Calculated results with some random noise added

We ran approximate HSE06 on an empty Zn lattice site adjacent to Li substituting for Zn in wurtzite ZnO (remark: Li_Zn–v_Zn(+1) can rearrange into a lower defect) and found that its transition level above valence band (+1/0) is -0.06 eV. When Y replacing a Zr atom in monoclinic ZrO2 is calculated with approximate HSE06 (remark: the host may rearrange around Y_Zr(+1)), the +1/0 level relative to the VBM is 0.59 eV. When Si in place of one Ge atom beside Al on the Ge site in quartz-type GeO2 is calculated with approximate HSE06, the +1/0 ionization level above the VBM is 0.19 eV. We ran approximate HSE06 on the Ca_Hf-Nb_Hf complex in monoclinic HfO2 (P21/c) and found that its ε(-2/-3) − E_V is 5.05 eV. We ran approximate HSE06 on the 1NN complex of the Al monovacancy with Mg at a site normally held by Al in α-Al2O3 (remark: Mg_Al–v_Al can rearrange into a lower defect) and found that its position of the -2/-3 level above the VBM is 2.21 eV. We ran approximate HSE06 on the nearest-neighbour pair of the Zr_Si substitutional defect and substitutional C on the O site in α-quartz SiO2 (remark: the host may rearrange around C_O–Zr_Si(+1)) and found that its energy of the +1/0 transition above the valence band top is 3.35 eV. We ran approximate HSE06 on a C atom occupying a Ga site next to an extra, interstitial N atom in hexagonal GaN and found that its transition level above valence band (+3/+2) is 0.54 eV. When substitutional Ti on the Si site as a nearest neighbour of the V_C defect in 4H-SiC (P63mc) is calculated with approximate HSE06, the ε(0/-1) above the valence band maximum is 1.53 eV. We ran approximate HSE06 on the nearest-neighbour configuration of the Re_Mo substitutional defect and a vacancy on the Mo sublattice in 2H-MoS2 (P63/mmc) and found that its ε(0/-1) referenced to the valence band edge is -0.02 eV. When Te on Si's site next to Te on Si's site in silicon is calculated with approximate HSE06, the energy of the +2/+1 transition above the valence band top is 0.74 eV. When substitutional O on the S site and the S vacancy side by side in 2H-WS2 (P63/mmc) is calculated with approximate HSE06, the transition level above valence band (0/-1) is 0.86 eV. When the first-neighbour pair formed by the O_i defect and a single F interstitial in zinc-blende SiGe (an ordered alloy) is calculated with approximate HSE06, the +1/-1 ionization level above the VBM is 0.51 eV. When a Mg_Al substitution in rhombohedral perovskite LaAlO3 is calculated with approximate HSE06, the position of the 0/-1 level above the VBM is -0.12 eV. We ran approximate HSE06 on Li at a site normally held by Ga and F substituting for O on neighbouring sites in beta-Ga2O3 (C2/m) and found that its location of ε(+1/0) above the valence band edge is 1.01 eV. When a nearest-neighbor pair of a H atom at an interstitial site and a La_Hf substitution in HfSiO4 (I41/amd) is calculated with approximate HSE06, the ε(+1/0) − E_V is 0.59 eV. When a single C interstitial next to the C interstitial in diamond (C) is calculated with approximate HSE06, the transition level above valence band (0/-1) is 4.64 eV. When B at a Mg site in MgO (Fm-3m) is calculated with approximate HSE06, the 0/-1 ionization level above the VBM is 6.6 eV. When a nearest-neighbor pair of a Na_Cu substitution and a Cl atom occupying an O site in Cu2O (Pn-3m) is calculated with approximate HSE06 (remark: Cl_O–Na_Cu(-1) has rearranged away from the named sites), the position of the +1/-1 level above the VBM is 1.46 eV. When Mg substituting for Ti next to a H interstitial in rutile TiO2 is calculated with approximate HSE06 (remark: sensitive to the host's soft mode; the host may rearrange around Mg_Ti–H_i(+1)), the position of the +1/-1 level above the VBM is 0.4 eV. When Y replacing an Al atom next to a vacancy on the Al site in wurtzite AlN is calculated with approximate HSE06 (remark: Y_Al–v_Al can rearrange into a lower defect), the ε(-2/-3) above the valence band maximum is 2.74 eV. We ran approximate HSE06 on a B atom occupying a Be site paired with a F atom occupying an O site in wurtzite BeO (remark: B_Be–F_O can rearrange into a lower defect) and found that its 0/-1 level, VBM-referenced is 8.29 eV. When a phosphorus atom occupying a silicon site in Si2N2O (Cmc21) is calculated with approximate HSE06 (remark: some electrons of P_Si(-3) may be the host's own), the ε(-1/-3) − E_V is 5.81 eV. When C replacing a Si atom in beta-Si3N4 is calculated with approximate HSE06, the energy of the +1/0 transition above the valence band top is 0.44 eV. When Sn substituting for In and a vacancy left by a missing Ga atom on neighbouring sites in crystalline InGaZnO4, with Ga and Zn ordered in rows is calculated with approximate HSE06 (remark: the host may rearrange around Sn_In–v_Ga(+1)), the location of ε(+1/-1) above the valence band edge is 1.81 eV. When a complex of C on the B site and C in place of one B atom in cubic BN is calculated with approximate HSE06, the transition level for +1/0 relative to the VBM is 4.42 eV. We ran approximate HSE06 on Sr substituting for La in the first coordination shell of N at a site normally held by O in hexagonal La2O3 and found that its position of the -1/-2 level above the VBM is 2.61 eV.